Estimates for ideal, clean interfaces

| Compound | Theory | Remark | Result |
|---|---|---|---|
| RuO$_2$(110)/PaAs(100) interface | ML-predicted r2SCAN+rVV10 | - | work of interfacial separation 4.11 J/m^2 |
| FeNi(101)/PtSn(10$\bar{1}$0) interface | ML-predicted r2SCAN+rVV10 | - | work of interfacial separation 2.36 J/m^2 |
| NaI(100)/YCuS$_2$(100) interface | ML-predicted r2SCAN+rVV10 | - | work of interfacial separation 0.29 J/m^2 |
| TiN(100)/Cu$_{15}$Si$_4$(100) interface | ML-predicted r2SCAN+rVV10 | - | work of interfacial separation 1.79 J/m^2 |
| Fm-3m Pb(111) on R-3m Ca2Pt3O8(0001) | ML-predicted r2SCAN+rVV10 | this method failed a lab check: work of separation | work of interfacial separation 1.11 J/m^2 |
| WC(11$\bar{2}$0)/AuSn(0001) interface | ML-predicted r2SCAN+rVV10 | - | work of interfacial separation 2.79 J/m^2 |
| LiZn(111)/Sb$_2$Te(0001) interface | ML-predicted r2SCAN+rVV10 | - | work of interfacial separation 1.05 J/m^2 |
| MoP(10$\bar{1}$1)/Y$_5$Ge$_3$(10$\bar{1}$0) interface | ML-predicted r2SCAN+rVV10 | - | work of interfacial separation 3.39 J/m^2 |
| Y$_2$BiO$_2$(001)/LaRh(001) interface | ML-predicted r2SCAN+rVV10 | - | work of interfacial separation 2.2 J/m^2 |
| Rh(100)/PdCu$_3$(111) interface | ML-predicted r2SCAN+rVV10 | - | work of interfacial separation 4.02 J/m^2 |
| hexagonal NbN(10$\bar{1}$0)/CuMnAs(001) interface | ML-predicted r2SCAN+rVV10 | - | work of interfacial separation 2.33 J/m^2 |
| RbIO$_3$(11$\bar{2}$0)/LiC(011) interface | ML-predicted r2SCAN+rVV10 | - | work of interfacial separation 0.64 J/m^2 |
| ScPt(110)/tetragonal YSi$_2$(001) interface | ML-predicted r2SCAN+rVV10 | - | work of interfacial separation 2.48 J/m^2 |
| IrGe$_4$(10$\bar{1}$1)/MnSb(10$\bar{1}$0) interface | ML-predicted r2SCAN+rVV10 | - | work of interfacial separation 1.42 J/m^2 |
| FeAl$_3$Si$_2$(100)/WB(001) interface | ML-predicted r2SCAN+rVV10 | - | work of interfacial separation 3.06 J/m^2 |
| Ta$_3$B$_2$(111)/AlWO$_4$(20$\bar{1}$) interface | ML-predicted r2SCAN+rVV10 | this method failed a lab check: work of separation | work of interfacial separation 1.94 J/m^2 |
| NbB$_2$(0001)/cubic ZrO$_2$(111) interface | ML-predicted r2SCAN+rVV10 | this method failed a lab check: work of separation | work of interfacial separation 2.27 J/m^2 |
| Pm-3m TmAu(110) on P-6m2 InSe(0001) | ML-predicted r2SCAN+rVV10 | this method failed a lab check: work of separation | work of interfacial separation 1.13 J/m^2 |
| C49-structured TiSi$_2$(111) covered by Rh(001) | ML-predicted r2SCAN+rVV10 | this method has passed no lab check, and failed one on pairs that react | work of separation (WoS) 4.94 J/m^2 |
| P4/mmm FePt(001) on Fm-3m ThO2(111) | ML-predicted r2SCAN+rVV10 | this method failed a lab check: work of separation | work of interfacial separation 1.55 J/m^2 |
| Yb(111)/Ta$_2$Si(101) interface | ML-predicted r2SCAN+rVV10 | - | work of interfacial separation 2.31 J/m^2 |
| Al$_2$TiO$_5$(010)/SrF$_2$(110) interface | ML-predicted r2SCAN+rVV10 | - | work of interfacial separation 0.86 J/m^2 |
| V$_3$Sb(100)/TiSe(10$\bar{1}$0) interface | ML-predicted r2SCAN+rVV10 | - | work of interfacial separation 2 J/m^2 |
| PtSn$_2$(110)/V$_3$Ge(100) interface | ML-predicted r2SCAN+rVV10 | - | work of interfacial separation 2.45 J/m^2 |
| Pm-3m LuMg(100) on I-42d MgSiAs2(101) | ML-predicted r2SCAN+rVV10 | this method failed a lab check: work of separation | work of interfacial separation 2.79 J/m^2 |
| MnPd(001)/YCu$_5$(10$\bar{1}$0) interface | ML-predicted r2SCAN+rVV10 | - | work of interfacial separation 3.23 J/m^2 |
| P4/mmm TiAl(110) on P-3m1 Hf2N2S(01-11) | ML-predicted r2SCAN+rVV10 | this method failed a lab check: work of separation | work of interfacial separation 1.66 J/m^2 |
| BaMg$_2$P$_2$(0001)/CaZnF$_4$(001) interface | ML-predicted r2SCAN+rVV10 | - | work of interfacial separation 0.98 J/m^2 |
| NbB$_2$(10$\bar{1}$1)/TiH$_2$(101) interface | ML-predicted r2SCAN+rVV10 | - | work of interfacial separation 2.53 J/m^2 |
| cubic ZnS(111)A/NaYS$_2$(0001) interface | ML-predicted r2SCAN+rVV10 | - | work of interfacial separation 0.78 J/m^2 |
| Ta$_2$Ni(110)/Nb$_3$Sn(111) interface | ML-predicted r2SCAN+rVV10 | - | work of interfacial separation 4.54 J/m^2 |
| Mo(100)/AlP(110) interface | ML-predicted r2SCAN+rVV10 | this method failed a lab check: work of separation | work of interfacial separation 3.39 J/m^2 |